According to ML-r2SCAN+rVV10, As1 Br6 Fr2 Na1 (Fm-3m) has a CBM effective mass of 0.47 m0.
At the ML-r2SCAN+rVV10 level, Ge1 S1 Se4 Si1 Te1 (P1) shows a CBM effective mass of 0.57 m0.